Surrogate-model predictions for known or invented materials (not calculations):

Compound  Method  Remark  Electron barrier from the first layer into the second [eV]
GaP₀.₁₂₅As₀.₈₇₅/GaP₀.₆₈₇₅As₀.₃₁₂₅, (001) orientation, at the in-plane lattice constant of GaAs  ML-HSE06 with spin–orbit coupling  this method failed a lab check  0.11
GaSb₀.₄₃₇₅As₀.₅₆₂₅/Cd₀.₂₅Zn₀.₇₅Se, (110) orientation, at the in-plane lattice constant of GaP₀.₅₆₂₅Sb₀.₄₃₇₅  ML-HSE06 with spin–orbit coupling  this method failed a lab check  -0.23
GaP₀.₉₃₇₅As₀.₀₆₂₅/CdSe, (001) orientation, at the in-plane lattice constant of In₀.₁₂₅Ga₀.₈₇₅P  ML-HSE06 with spin–orbit coupling  this method failed a lab check  -0.91
In0.1875Ga0.8125Sb/Al0.625Ga0.375As0.6875Sb0.3125 on AlSb(001)  ML-HSE06 with spin–orbit coupling  this method failed a lab check  0.09
AlAs0.6875P0.3125/GaP0.9375Sb0.0625 on Al0.4375Ga0.5625P(001)  ML-HSE06 with spin–orbit coupling  this method failed a lab check  0.51
AlP₀.₆₈₇₅As₀.₃₁₂₅/Ga₀.₈₁₂₅Al₀.₁₈₇₅P, (001) orientation, at the in-plane lattice constant of GaP  ML-HSE06 with spin–orbit coupling  this method failed a lab check  0.49
GaAs/In0.125Al0.3125Ga0.5625As0.8125P0.1875 on GaAs(001)  ML-HSE06 with spin–orbit coupling  this method failed a lab check  0.26
AlP/In0.3125Ga0.6875P on AlP(001)  ML-HSE06 with spin–orbit coupling  this method failed a lab check  0.52
In0.3125Al0.625Ga0.0625As0.0625P0.9375/In0.25Ga0.75As on GaAs(001)  ML-HSE06 with spin–orbit coupling  this method failed a lab check  -0.28
In₀.₈₁₂₅Ga₀.₁₈₇₅As₀.₆₂₅P₀.₃₇₅/InP₀.₃₇₅As₀.₆₂₅, (001) orientation, at the in-plane lattice constant of InAs₀.₈₇₅P₀.₁₂₅  ML-HSE06 with spin–orbit coupling  this method failed a lab check  0.00
Mg₀.₇₅Cd₀.₂₅S/In₀.₅Al₀.₅As₀.₃₁₂₅P₀.₆₈₇₅, (001) orientation, at the in-plane lattice constant of Al₀.₂₅Ga₀.₇₅P  ML-HSE06 with spin–orbit coupling  this method failed a lab check  -0.11
Mg0.1875Zn0.8125O/Al0.9375Ga0.0625N on GaN(10−10)  ML-HSE06 with spin–orbit coupling  this method failed a lab check  1.21
Ge/Si0.125Ge0.875 on GaAs(001)  ML-HSE06 with spin–orbit coupling  this method failed a lab check  0.02
Ga₀.₇₅In₀.₂₅Sb/In₀.₂₅Al₀.₀₆₂₅Ga₀.₆₈₇₅Sb, (001) orientation, at the in-plane lattice constant of GaSb  ML-HSE06 with spin–orbit coupling  this method failed a lab check  0.07
In0.125Al0.875As0.6875Sb0.3125/In0.8125Ga0.1875As0.5P0.5 on Zn0.375Mg0.625Se(001)  ML-HSE06 with spin–orbit coupling  this method failed a lab check  -0.72
MgS0.5Se0.5/GaAs on InP(001)  ML-HSE06 with spin–orbit coupling  this method failed a lab check  -0.82